Machine-learning estimates for real and hypothetical materials (not first-principles results)

Calculations on a substitutional Sn impurity at the Bi site (Sn_Bi) in DyNiBi (F-43m) (in the growth limit that most favours this defect) with ML-r2SCAN with HSE06 band edges (remark: further charges may be stable) yield a formation energy with the Fermi level at midgap of -0.3 eV.

Calculations on glassy indium-gallium-tellurium (40 at.% In, 16 at.% Ga and 44 at.% Te) with ML-r2SCAN with HSE06's shift (remark: a learned potential made the glass; this method failed a lab check) yield a predicted band gap energy by the Tauc method of 0.5 eV.

With an ML model of the study of adsorption in HSE06 (starting from r2SCAN's structures), we obtain for the (111) surface plane of AuNi2In (Fm-3m) a HSE06 adsorption energy of NH3 of -0.6 eV.

Calculations on VAs3O9 (Cc) with ML-HSE06 yield a predicted electronic band gap of 3.3 eV.

With ML-r²SCAN, we obtain for W2MoTe6 (Cmcm) an average electron effective mass of 0.8 mₑ.

Calculations on SrBaZrNbO4N2 (Pc) with ML-HSE06 yield a low-frequency dielectric constant of 48.

With ML-r2SCAN+U, we obtain for Li3CrAl2O6 (Imma) a m_h* of 6 mₑ.

With ML-r2SCAN with HSE06's shift, we obtain for glassy Zr18.9Hf9.3La6.2O65.6 (remark: a learned potential made the glass; this method failed a lab check) a predicted band gap energy by the Tauc method of 5.2 eV.